Answer: the room-temperature ML-estimated band gap energy of the calcium magnesium gallium oxide Ca<sub>0.0856</sub>Mg<sub>0.9844</sub>Ga<sub>1.94</sub>O<sub>4</sub> is 5.66 eV.
Q: What is the ML-estimated hardness of intermetallic Nb<sub>0.51</sub>Mn<sub>2.49</sub>?
A: 3.3 GPa.
fwiw the ML-estimated thermal conductivity of CaMg2P2 is 6.7 W/(m K)
RT ML-estimated band gap of Tl0.7Rb1.3ZnSnSe4: 1.98 eV